Estimates, from a fitted model

Columns: ML-estimated dielectric constant; ML-estimated enthalpy of formation [eV/atom]; ML-estimated band-gap energy [eV]; ML-estimated highest phonon frequency [cm⁻¹]
YZrNbO6: 24.1 -3.5 4.12 825
LiBiMoSO8: 19.0 -1.8 3.15 1202
TaS2F: 31.7 -1.7 1.57 556
SBr3 (I4/mcm): 5.8 -0.18 2.39 396
RbAlV2O7: 8.5 -2.6 2.82 1034
Li4Ti2Te3O15: 20.6 -2.1 3.59 830
Ba3HgLaO13P3: 11.1 -3.0 3.94 1076
CdH4N2: 6.8 -0.15 3.54 3233